Estimates for ideal, clean interfaces

Ti₉Se₂(010) [Pbam] grown on TiSi₂(010) [Cmcm] was studied in ML-estimated r2SCAN+rVV10, where its work of separation equals 3.03 J/m².